Estimates for ideal, clean interfaces

{"formula": "FePt(100)/CdBr₂(0001) [4H polytype] junction", "xc": "estimated r2SCAN+rVV10", "remark": "this method failed a lab check: work of separation", "W_sep [J/m²]": 0.5}
{"formula": "Re(101̄0)/ZrN(100) junction", "xc": "estimated r2SCAN+rVV10", "W_sep [J/m²]": 3.15}
{"formula": "GaAs(111)A/MgO₂H₂(0001) junction", "xc": "estimated r2SCAN+rVV10", "W_sep [J/m²]": 0.38}
{"formula": "I41/amd Mo2N(001) on I4/mmm Ba4Sb2O(001)", "xc": "estimated r2SCAN+rVV10", "remark": "this method failed a lab check: work of separation", "W_sep [J/m²]": 0.93}
{"formula": "Nb₂AlC(101̄0)/MoSi₂(001) junction", "xc": "estimated r2SCAN+rVV10", "W_sep [J/m²]": 2.4}
{"formula": "MgPd(111)/NiAl(111) junction", "xc": "estimated r2SCAN+rVV10", "W_sep [J/m²]": 3.21}
{"formula": "Pm-3m SrHg(110) on Fm-3m PtIn2(110)", "xc": "estimated r2SCAN+rVV10", "W_sep [J/m²]": 1.65}
{"formula": "Os(0001)/Bi₃Se₄(0001) junction", "xc": "estimated r2SCAN+rVV10", "W_sep [J/m²]": 2.3}
{"formula": "LaMg₃(110)/CaCd₂P₂(0001) junction", "xc": "estimated r2SCAN+rVV10", "remark": "this method failed a lab check: work of separation", "W_sep [J/m²]": 1.35}
{"formula": "Pmc21 AlInN2(110) [wurtzite (10-10)] on R-3 MgPSe3(0001)", "xc": "estimated r2SCAN+rVV10", "W_sep [J/m²]": 0.51}
{"formula": "hexagonal NbN(101̄0)/tetragonal HfO₂(100) junction", "xc": "estimated r2SCAN+rVV10", "remark": "this method failed a lab check: work of separation", "W_sep [J/m²]": 1.36}
{"formula": "Pd(111)–Li₂O(111) (antifluorite type) interface", "xc": "estimated r2SCAN+rVV10", "remark": "this method failed a lab check: a work of adhesion's change between two substrates", "W_sep [J/m²]": 0.81}
{"formula": "RhSi(111)/SrZnO₂(100) junction", "xc": "estimated r2SCAN+rVV10", "remark": "this method failed a lab check: work of separation", "W_sep [J/m²]": 1.48}
{"formula": "CrB₄(001)/Ta₂C(0001) junction", "xc": "estimated r2SCAN+rVV10", "W_sep [J/m²]": 5.44}
{"formula": "PbSe(100)/ZnIn₂Te₄(100) junction", "xc": "estimated r2SCAN+rVV10", "W_sep [J/m²]": 0.25}
{"formula": "HfRu(110)/Ti₃AlN(100) junction", "xc": "estimated r2SCAN+rVV10", "W_sep [J/m²]": 3.6}